Estimates from a network trained on simulations for possibly hypothetical materials.

Calculations on interstitial O in Cs2YO4 [I41/a] with ML-HSE (remark: further charges may be stable) yield a (0/+1) CTL above the VBM of 0.8 eV.

Calculations on K₆Al₆Te₁₀W₃Se₅ [Fdd2, No. 43] with ML-r2SCAN+rVV10 yield a hole effective mass of 2.3 mₑ.

With ML-r²SCAN, we obtain for LaPdCrO6 [P-31c] a shear modulus G of 48 GPa.

Calculations on BaSiTeO6 [P312] with ML-r2SCAN and HSE06 yield an ε_s of 9.

With ML-DD-RSH-CAM, we obtain for the H interstitial in TaVO₅ [P2₁/c, No. 14] (remark: further charges may be stable) a (0/+1) CTL above the VBM of 3.2 eV.

Calculations on LaFeGa₇ [Cmcm, No. 63] with ML-r²SCAN yield an E_f of -0.3 eV atom⁻¹.

With an ML model of the study of a defect (r2SCAN, against HSE06's band edges, with one trapped carrier's self-interaction removed), we obtain for Ag on Mg's site in MgTe [P63mc] (remark: further charges may be stable) a defect formation energy (DFE) with E_F at the center of the band gap, under defect-favoring growth conditions of 0.3 eV.

With ML-r²SCAN, we obtain for BaY₃Ir [Fm3̄m, No. 225] a bulk modulus B_0 of 38 GPa.

With ML-r2SCAN+U+rVV10, we obtain for RbNpCl₆ [P3̄1c, No. 163] a m_e* of 19 mₑ.

Calculations on SrAl2O4 [P21/m] with ML-r²SCAN yield a κ_L (avg., isotopically pure, 300 K, r2SCAN-BTE) of 14 W m⁻¹ K⁻¹.

With ML-r2SCAN+rVV10, we obtain for Zr₂Pd₉Zn [P4/mmm, No. 123] a shear modulus G of 74 GPa.

Calculations on TiTa₃N₆ [Ia3̄, No. 206] with ML-r²SCAN yield a free-carrier plasma frequency of 2.8 eV.

Calculations on crystalline Co₃IrN₄ on HfO₂ with ML-r²SCAN (remark: a learned potential made the glass) yield a W_sep (unrelaxed) of 1.8 J m-2.

With ML-r²SCAN, we obtain for a neutral Nb vacancy in Nb2Pd3Se8 [Pbam] (Nb-rich) a defect formation enthalpy ΔH_f of 5.7 eV.

Calculations on the Rh₆MgIn₅(1 3 2) surface [Cmmm, No. 65] with ML-r²SCAN yield a work function of 4.6 eV.

Calculations on NaMgAs [P4/nmm, No. 129] with ML-optB86b-vdW yield a predicted band gap E_g of 1.2 eV.

With ML-HSE, we obtain for the LiAuS(0 1 0) surface [Fddd, No. 70] (from the bulk band edges) a VBM depth below vacuum of 6.0 eV.

With ML-HSE, we obtain for the C₉H₁₄O₂(1 1 1̄) surface [P2₁, No. 4] (from the bulk band edges) a VBM depth below vacuum of 6.3 eV.

Calculations on the Ca₂ZrO₄(1 1 1) surface [Cmcm, No. 63] with ML-r²SCAN yield a surface energy per unit area of 1.2 J m-2.

Calculations on amorphous Si51Pd49 oxynitride with 16% N with ML-r2SCAN+rVV10 (remark: a learned potential made the glass) yield an energy of formation ΔE_f of -1.9 eV atom⁻¹.

With ML-r2SCAN+rVV10, we obtain for the Cu(111)/1L InSe junction a W_ad (unrelaxed) of 0.8 J m-2.

With ML-r2SCAN+rVV10, we obtain for the ZrSiTe/1L GaS junction a W_ad (unrelaxed) of 0.2 J m-2.

With ML-r2SCAN with HSE06 band edges, we obtain for an O vacancy in Ba₄ZrVFeO₁₀ [P2₁/c, No. 14] (remark: further charges may be stable) a (0/+1) CTL above the VBM of 3.0 eV.

With ML-HSE, we obtain for BaSr₂La₄S₆O₃ [P2₁/c, No. 14] a predicted band gap E_g of 3.1 eV.

With ML-r²SCAN, we obtain for Ni₃Pt₄ [Immm, No. 71] an E_f of -0.1 eV atom⁻¹.

With ML-r²SCAN, we obtain for PtGaAs [F4̄3m, No. 216] a bulk modulus B_0 of 126 GPa.

Calculations on the interface of β-(AlₓGa₁₋ₓ)₂O₃ (x = 0.375) with β-Al₀.₅In₀.₂₅Ga₁.₂₅O₃, strained to β-Al₀.₂₅In₀.₅Ga₁.₂₅O₃ (010) with an ML model of a dielectric-dependent hybrid + spin-orbit coupling (remark: this method failed a lab check) yield a VBO (β-Al₀.₇₅Ga₁.₂₅O₃ − β-Al₀.₅In₀.₂₅Ga₁.₂₅O₃) of 0.0 eV.

Calculations on Mg2CdCo6O12 [P3] with ML-PBEsol+U yield an ε_s of 12.

With ML-r²SCAN, we obtain for Sm₃OsSi [Fmmm, No. 69] a bulk modulus B_0 of 75 GPa.

Calculations on Ca₅AgGa₄ [P4/mmm, No. 123] with ML-r²SCAN yield a bulk modulus B_0 of 41 GPa.

Calculations on O vacancy in BaPbO3 [C2/m] with ML-HSE (remark: further charges may be stable) yield a (0/+1) CTL above the VBM of 1.6 eV.

Calculations on amorphous Si53Ca24Mo23 oxide with ML-r2SCAN+rVV10 (remark: a learned potential made the glass) yield a modulus of elasticity of 57 GPa.